Approximate values from a learned model for real and hypothetical materials.

With ML-r2SCAN+rVV10, we obtain for tetragonal BaSrTi2O6(100) [perovskite (110)]/h-YInO3(10-10) (remark: this method failed a lab check) a work of separation W_sep of 1.55 J m-2.
With ML-r2SCAN with HSE06's shift, we obtain for a-Na0.77Al0.14Zr0.09O0.25N0.35 (remark: a learned potential made the glass; this method failed a lab check) an estimated Tauc bandgap E_g of 2.52 eV.
Calculations on the (110) face of LiAl3 (Pm-3m) with ML-r²SCAN yield an electron work function of 3.95 eV.
With ML-r2SCAN+rVV10, we obtain for Cs3NaZn2F8 (P-1) an electron band mass of 0.53 m_e.
Calculations on ZnZr6S4 (Cmcm) with ML-r²SCAN yield a bulk elastic modulus of 126 GPa.
With ML-r²SCAN, we obtain for the (100) face of La2YGe2 (C2/m) a F adsorption energy (r2SCAN) of -3.39 eV.
With ML-r2SCAN with HSE06's shift, we obtain for a-Hf0.82Zr0.13Y0.05O1.03N0.63 (remark: a learned potential made the glass; this method failed a lab check) an estimated Tauc bandgap E_g of 3.39 eV.
With ML-r²SCAN, we obtain for Mg2TlP2Pd10 (P-6m2) a shear modulus of 42.6 GPa.
Calculations on the CaMo/amorphous HfO2 interface with ML-r²SCAN (remark: a learned potential made the glass) yield a work per unit area to separate the interface without relaxation of 2.78 J m-2.
Calculations on Sc2TeS2 (Immm) with an ML model of a calculation of effective masses (r2SCAN on HSE06+D3's structure, without spin-orbit coupling) yield an avg. m_h* of 0.37 m_e.
Calculations on a NiBi2/InAs(001) Schottky contact with ML-r2SCAN with HSE06 band edges (remark: this method failed a lab check) yield an electron Schottky barrier of -0.35 eV.
With ML-r²SCAN, we obtain for Ge and Ti on each other's sites in TiGe2 (Cmcm) (charge: 0) a total energy change on exchanging the positions of two nearby atoms of 3.15 eV.